Approximate values from a learned model for known or invented materials

Compound & Symmetry & Functional & ω$_{p}$ [eV] \\
\hline
SrLi$_{4}$P$_{3}$ & #139 & ML-DFT (r2SCAN) & 2.81 \\
ZnIrGe & #31 & ML-DFT (r2SCAN) & 4.60 \\
Ni$_{2}$SrBa & #38 & ML-DFT (r2SCAN) & 2.18 \\
Th2Ir5B4 & Fmmm & ML-DFT (r2SCAN) & 3.36 \\